Compound, Symmetry, Method, Conduction-band effective mass [m0]
C15H15ClO6, P2_1, ML-r²SCAN+rVV10, 10.2
BaSn2O5, Cmce, "ML-HSE06 with spin-orbit coupling where it matters, over all directions", 0.30
SrTiGe2O7, C2, ML-r2SCAN meta-GGA, 10.3
Mn5Al4WO15, I4/mmm, ML-r²SCAN+U, 3.0
CaSSe3, P1, ML-r²SCAN+rVV10, 0.51
LiAlB14, Imma, ML-r2SCAN meta-GGA, 0.50
CuMnO3, P-1, ML-r²SCAN+U, 2.32
Cr2MnO5, I4_1/amd, ML-r²SCAN+U, 1.99